ML estimates for known or invented materials (not simulated directly):

formula  space group  theory  phonon-limited resistivity at 300 K [μΩ cm]
TiIr<sub>3</sub>  No. 221  ML-PBEsol  12